Estimates, from a fitted model

For each compound: ML-estimated Debye temperature θ_D [K]; ML-estimated coefficient of thermal expansion [ppm/°C]; ML-estimated bulk modulus [GPa]; ML-estimated Young modulus [GPa]; ML-estimated formation enthalpy [eV/atom]
Al2LaPd3 = 300, 12.9, 116, 126, -0.90
Ba4AlMoS8 = 230, 14.5, 41.6, 48.7, -1.84
Nb3Ni7 = 400, 9.8, 206, 224, -0.28
La0.67Y0.33Cu0.4Te2 = 210, 14.7, 54, 66, -1.34
Ti5Si2.74Al0.26 = 570, 10.4, 136, 231, -0.75
B2Ir2Pr = 270, 7.2, 188, 160, -0.69
Ba0.8Sr0.2Zn2Ga2 = 260, 18.5, 49.8, 74, -0.36
Zr3Co12Pt10 = 320, 11.6, 212, 223, -0.38
DyNiO3 = 450, 11.4, 185, 189, -2.53
EuNi3 = 280, 13.0, 111, 121, -0.24
Bi2Na2OSn2 (I4/mmm) = 150, 23.5, 34.1, 36.8, -0.61
Al12K23Sn9 = 200, 31.4, 19.1, 23.4, -0.23
Fe5Pr3S12 = 290, 13.2, 57, 71, -1.27
EuSr13 = 130, 24.5, 12.2, 13.7, -0.02
Be13Sr = 940, 9.8, 97, 214, -0.04
Fe0.29Rh1.71 = 450, 9.1, 247, 336, -0.03
Gd5Si3.38Ge0.62 = 290, 11.5, 72, 113, -0.84
Nb2PdC = 350, 7.3, 209, 203, -0.50
Ag2BaS4Si = 220, 13.7, 49.6, 48.6, -1.06
Al6Ni6Tb = 480, 12.0, 140, 206, -0.60
LuNaO8W2 = 320, 10.1, 117, 105, -2.66
Al9CaNi2 = 460, 14.3, 87, 132, -0.36
Al6CW6 = 360, 7.6, 219, 267, -0.13
Nd2W2O7 (Fd-3m) = 420, 7.6, 169, 195, -2.85
CeSi3 = 410, 12.2, 93, 150, -0.54
Be26CuEuLa2 = 690, 9.8, 103, 207, -0.13
PrAl8Si3.47Au1.53 = 380, 11.1, 94, 120, -0.35
Al2Ir (Fddd) = 400, 9.9, 178, 245, -0.82
Ge2MgO7Zr = 510, 2.1, 143, 155, -2.69
Br7ErZn2 = 140, 25.0, 14.8, 19.6, -1.52
Ni0.58Hf0.36Se1.98S0.02 (Pa-3) = 250, 11.4, 61, 81, -0.72
Ba3LaO6Rh = 310, 12.5, 99, 114, -2.74